Machine-learned estimates follow: all values approximate what the named method would give, and none is a calculation or measurement. Some random noise has been added.

Q: What is the surrogate r2SCAN relaxed work of adhesion for In(101) bonded to rutile-type RuO2(110) with F at 1/3 monolayer coverage in between (remark: not checked against measurements)? A: 1.7 J/m2.
[surrogate HSE06] The defect-pair binding energy for the 1NN complex of a single Mo interstitial with Zn on the Ge sublattice in germanium (remark: all defects neutral) is 1.82 eV.
If surrogate HSE06 is used for the La-on-Ga substitution in the first coordination shell of one H atom in an interstitial position in zinc-blende GaAs, the resulting pair binding energy (energy of the isolated neutral defects minus that of the neutral pair) is 1.2 eV.
With the surrogate HSE06 functional, the binding energy (separated minus paired, all defects neutral) for the In_W substitutional defect next to the Al interstitial in bulk 2H-WSe2 works out to 2.0 eV.
The impurity-modified work of separation that surrogate r2SCAN assigns to an overlayer of In(101) on MoSi-ended A15-type Mo3Si(001) with 1.2e15 C atoms per square centimetre at the buried interface (remark: not checked against measurements) is 0.8 J/m².
